Predictions of a model fitted to DFT (not first-principles results).

Q: What does ML-r2SCAN give for TiPdAu (C2/m, #12)?
A: The position of the reflectivity dip is 569 nm.